ML-r2SCAN gives Ti3Cu4Ge4 (space group Immm) a Poisson's ratio of 0.295.